Crystal	Space group	Case	Functional	Remark	Result
ScGa/SiGe(110) metal-semiconductor junction	-	-	ML-DFT (r2SCAN)	-	interface energy -0.12 J/m²
non-crystalline ZrCoB (atomic ratio Zr:Co:B = 80:5:15)	-	-	ML-DFT (r2SCAN)	a learned potential made the glass	formation energy -0.06 eV/atom
Mn$_{9}$Ga$_{5}$In$_{2}$	P4/mmm	-	ML-DFT (r2SCAN)	-	bulk modulus 78 GPa
BaAgGa3	I4mm	-	ML-DFT (r2SCAN)	-	plasma frequency 5.28 eV
amorphous Mg2Sc2O5 on GaAs	-	-	ML-r2SCAN with hybrid band edges	a learned potential made the glass; this method failed a lab check	electron barrier 1.96 eV
La$_{2}$Co	P$\bar{6}$2m	-	ML-DFT (r2SCAN)	-	bulk modulus 36.9 GPa
CsYBaTe$_{3}$	Cmcm	(011)-oriented surface, from the bulk band edges	ML-hybrid DFT (HSE06)	-	ionization energy 4.85 eV
Li$_{8}$Ag$_{31}$AuF$_{40}$	P1	-	ML-DFT (r2SCAN)	without LO-TO splitting	highest zone-center phonon 500 cm⁻¹
palladium(II) selenide (PdSe)	F$\bar{4}$3m	-	ML-hybrid DFT (HSE06)	-	estimated band gap 0.00 eV
La$_{8}$RuAg$_{2}$N	P$\bar{1}$	-	ML-DFT (r2SCAN)	-	formation energy -0.38 eV per atom
AsSbSeS glass (atomic ratio As:Sb:Se:S = 19:4:56:21)	-	-	ML-hybrid DFT (HSE06)	a learned potential made the glass	estimated gap without tail states 2.17 eV
Li2TeCl6	P-31m	-	ML-DFT (r2SCAN)	-	shear modulus 9.1 GPa
Zr$_{4}$Mn$_{7}$Si$_{6}$	Im$\bar{3}$m	-	ML-DFT (r2SCAN)	-	estimated band gap 0.00 eV
Fm$\bar{3}$m NbN(100) deposited on I4/mmm Ba$_{2}$ZnN$_{2}$(001)	-	-	ML-r2SCAN+rVV10	this method failed a lab check	work of separation 0.82 J/m²
sulvanite-type copper vanadium selenide	-	$\mathrm{Nb_{V}}$ center	ML-r2SCAN with HSE06 band edges	further charges may be stable	transition level above valence band (+1/0) 0.01 eV
amorphous La50C50 at 2.385 g/cm³	-	-	ML-r2SCAN+rVV10	a learned potential made the glass	Young's modulus 70 GPa
GaP0.25Sb0.75/GaAs0.9375Sb0.0625 on InP(001)	-	-	ML-HSE06 + SOC	this method failed a lab check	hole barrier from the first layer into the second 0.31 eV
SrY$_{2}$Te$_{4}$	C2/m	(001)-oriented surface	ML-DFT (r2SCAN)	-	ionization energy 5.18 eV
ZrCo$_{4}$Sn	F$\bar{4}$3m	$\mathrm{Vac_{Sn}}$[0] center, Sn-rich conditions	ML-DFT (r2SCAN)	-	formation energy 1.70 eV
SrTaBi$_{2}$IrPb	P$\bar{3}$m1	-	ML-DFT (r2SCAN)	-	formation energy -0.32 eV per atom
Hf$_{2}$Mn$_{4}$Al$_{23}$Rh$_{3}$	P$\bar{3}$1m	-	ML-DFT (r2SCAN)	-	bulk modulus 120 GPa
Ta₄MnC₃	Pmm2	-	ML-DFT (r2SCAN)	-	bulk modulus 254 GPa
ordered Ga$_{0.5}$Al$_{0.5}$P	P2$_{1}$	$\mathrm{P_{Ga}}$ center	ML-DD-RSH-CAM	further charges may be stable	transition level above valence band (+1/0) 1.43 eV
BaNb$_{2}$O$_{3}$(PO$_{4}$)$_{2}$	R$\bar{3}$c	-	ML-DFT (r2SCAN)	-	mean lattice thermal conductivity with one isotope of each element at 300 K by the Boltzmann equation in r2SCAN 1.52 W/(m K)